Rough figures, taken from calculations and perturbed at random

Crystal  Space group  Case  Theory  Pair binding energy (v_Si(-1) + O_i(0) → v_Si–O_i(-1)) [eV]
diamond cubic Si  Fd-3m  Si vacancy as a nearest neighbour of an interstitial O atom  approximate HSE06  2.15